| Compound | Theory | Remark | Density [g/cm³] |
|---|---|---|---|
| a-(GeO<sub>2</sub>)<sub>0.9</sub>(SiO<sub>2</sub>)<sub>0.1</sub> | ML-r²SCAN+rVV10 | a learned potential made the glass | 3.46 |
| amorphous Al45Cr28Hf27 oxynitride with 58% N | ML-r²SCAN+rVV10 | a learned potential made the glass | 5.86 |
| amorphous As30Sb23Ge15S32 | ML-r²SCAN+rVV10 | a learned potential made the glass | 4.43 |
| amorphous Fe87B5Co3Zr5 | ML-r2SCAN | a learned potential made the glass | 7.56 |
| a-(Ta<sub>2</sub>O<sub>5</sub>)<sub>0.588</sub>(Al<sub>2</sub>O<sub>3</sub>)<sub>0.167</sub>(TeO<sub>2</sub>)<sub>0.246</sub> | ML-r²SCAN+rVV10 | a learned potential made the glass | 6.61 |
| a-Si<sub>0.45</sub>Al<sub>0.37</sub>Lu<sub>0.18</sub>O<sub>1.276</sub>N<sub>0.299</sub> | ML-r²SCAN+rVV10 | a learned potential made the glass | 4.08 |
| a-(Ta<sub>2</sub>O<sub>5</sub>)<sub>0.267</sub>(Nb<sub>2</sub>O<sub>5</sub>)<sub>0.26</sub>(ZrO<sub>2</sub>)<sub>0.473</sub> | ML-r²SCAN+rVV10 | a learned potential made the glass | 5.86 |
| a-(Ta<sub>2</sub>O<sub>5</sub>)<sub>0.342</sub>(WO<sub>3</sub>)<sub>0.658</sub> | ML-r²SCAN+rVV10 | a learned potential made the glass | 6.24 |
| a-(ZrO<sub>2</sub>)<sub>0.564</sub>(BaO)<sub>0.215</sub>(SiO<sub>2</sub>)<sub>0.195</sub>(B<sub>2</sub>O<sub>3</sub>)<sub>0.026</sub> | ML-r²SCAN+rVV10 | a learned potential made the glass | 4.72 |
| a-(Al<sub>2</sub>O<sub>3</sub>)<sub>0.942</sub>(ZrO<sub>2</sub>)<sub>0.058</sub> | ML-r²SCAN+rVV10 | a learned potential made the glass | 3.27 |
| a-(P<sub>2</sub>O<sub>5</sub>)<sub>0.923</sub>(SiO<sub>2</sub>)<sub>0.077</sub> | ML-r²SCAN+rVV10 | a learned potential made the glass | 2.56 |
| a-(Ta<sub>2</sub>O<sub>5</sub>)<sub>0.732</sub>(HfO<sub>2</sub>)<sub>0.214</sub>(La<sub>2</sub>O<sub>3</sub>)<sub>0.054</sub> | ML-r²SCAN+rVV10 | a learned potential made the glass | 7.68 |
| Co<sub>54</sub>Cu<sub>22</sub>Zr<sub>17</sub>Ta<sub>7</sub> metallic glass (at.%) | ML-r2SCAN | a learned potential made the glass | 9.18 |
| amorphous Mo40Na28Sr20Zr12 oxide | ML-r²SCAN+rVV10 | a learned potential made the glass | 4.54 |
| a-As<sub>16</sub>Te<sub>46</sub>Se<sub>38</sub> (at.%) | ML-r²SCAN+rVV10 | a learned potential made the glass | 5.11 |
| amorphous Zr22.9Ti6.2Bi5.1O65.8 | ML-r²SCAN+rVV10 | a learned potential made the glass | 5.82 |
| a-Sn<sub>9</sub>As<sub>69</sub>Se<sub>22</sub> (at.%) | ML-r²SCAN+rVV10 | a learned potential made the glass | 4.95 |
| a-Ge<sub>22</sub>Sb<sub>11</sub>Te<sub>36</sub>Se<sub>31</sub> (at.%) | ML-r²SCAN+rVV10 | a learned potential made the glass | 5.07 |
| a-Si<sub>0.53</sub>Al<sub>0.34</sub>Zr<sub>0.13</sub>O<sub>0.452</sub>N<sub>0.918</sub> | ML-r²SCAN+rVV10 | a learned potential made the glass | 3.41 |
| a-Ge<sub>14</sub>Te<sub>70</sub>Se<sub>16</sub> (at.%) | ML-r²SCAN+rVV10 | a learned potential made the glass | 5.31 |
| a-(MgO)<sub>0.55</sub>(HfO<sub>2</sub>)<sub>0.33</sub>(ZrO<sub>2</sub>)<sub>0.12</sub> | ML-r²SCAN+rVV10 | a learned potential made the glass | 6.06 |
| a-Hf<sub>0.57</sub>Zr<sub>0.31</sub>Al<sub>0.12</sub>O<sub>1.225</sub>N<sub>0.476</sub> | ML-r²SCAN+rVV10 | a learned potential made the glass | 7.89 |
| a-(Al<sub>2</sub>O<sub>3</sub>)<sub>0.55</sub>(WO<sub>3</sub>)<sub>0.25</sub>(Bi<sub>2</sub>O<sub>3</sub>)<sub>0.117</sub>(SiO<sub>2</sub>)<sub>0.083</sub> | ML-r²SCAN+rVV10 | a learned potential made the glass | 4.83 |
| amorphous Ga64Sn36 oxide | ML-r²SCAN+rVV10 | a learned potential made the glass | 5.88 |
| amorphous Si61Bi23P16 oxide | ML-r²SCAN+rVV10 | a learned potential made the glass | 3.82 |
| a-Ni<sub>52</sub>Ti<sub>11</sub>N<sub>37</sub> (at.%) | ML-r2SCAN | a learned potential made the glass | 6.28 |
| a-Al<sub>0.9</sub>B<sub>0.1</sub>O<sub>0.158</sub>N<sub>0.895</sub> | ML-r²SCAN+rVV10 | a learned potential made the glass | 3.03 |
| amorphous Si68Y32 oxynitride with 36% N | ML-r²SCAN+rVV10 | a learned potential made the glass | 3.62 |
| amorphous As33Si10Te57 | ML-r²SCAN+rVV10 | a learned potential made the glass | 5.06 |
| a-(ZnO)<sub>0.452</sub>(TiO<sub>2</sub>)<sub>0.418</sub>(In<sub>2</sub>O<sub>3</sub>)<sub>0.13</sub> | ML-r²SCAN+rVV10 | a learned potential made the glass | 5.31 |
| a-Al<sub>0.65</sub>Ca<sub>0.2</sub>Zr<sub>0.08</sub>Si<sub>0.07</sub>O<sub>0.738</sub>N<sub>0.492</sub> | ML-r²SCAN+rVV10 | a learned potential made the glass | 3.24 |
| a-Ge<sub>22</sub>As<sub>17</sub>Se<sub>61</sub> (at.%) | ML-r²SCAN+rVV10 | a learned potential made the glass | 4.25 |